Learned estimates of DFT results (not first-principles results).

| formula | symmetry | theory | remark | top zone-centre optical mode [cm^-1] |
|---|---|---|---|---|
| As2GeSeTl | Aea2 | ML-r2SCAN | without LO-TO splitting | 300 |
| Ni3PtO | Pm-3m | ML-r2SCAN | without LO-TO splitting | 515 |
| BaP6PdRu2Si | P-1 | ML-r2SCAN+rVV10 | without LO-TO splitting | 511 |
| BaScBS4 | P21/m | ML-r2SCAN | without LO-TO splitting | 625 |
| Ba2Ca2K6NpS12U | P-1 | ML-r2SCAN+rVV10 | without LO-TO splitting | 307 |
| Ca2EuRuO6 (calcium europium ruthenium oxide) | Pc | ML-r2SCAN | without LO-TO splitting | 706 |
| Sr8MgCd3As8 (strontium magnesium cadmium arsenide) | R-3 | ML-r2SCAN+rVV10 | without LO-TO splitting | 217 |
| LaCu2InO5 (lanthanum copper indium oxide) | P-1 | ML-r2SCAN | without LO-TO splitting | 609 |